Machine-learning estimates, not calculations

{"compound": "zinc-blende InP", "system": "single Ga atom replacing P with the N_i defect as its nearest neighbour", "method": "estimated HSE06", "binding energy of the pair in charge state +1 [eV]": 1.17}
{"compound": "IGZO", "space_group": "P2/m, no. 10", "system": "vanadium in an interstitial position neighboring substitutional Mn on the In site, an ordered alloy", "method": "surrogate HSE06", "binding energy (positive if they attract) (Mn_In(0) + vanadium_i(0) → Mn_In–vanadium_i(0)) [eV]": 0.53}
{"compound": "rhombohedral perovskite LaAlO3", "system": "Mg_Al-Na_La complex", "method": "surrogate HSE06", "binding energy with the Fermi level at the valence band's top [eV]": 0.54}
{"compound": "β-Si3N4", "system": "As on Si's site next to K on Si's site", "method": "ML-predicted HSE06", "energy lowering upon pairing, As_Si(+1) + K_Si(-1) → As_Si–K_Si(0) [eV]": 1.29}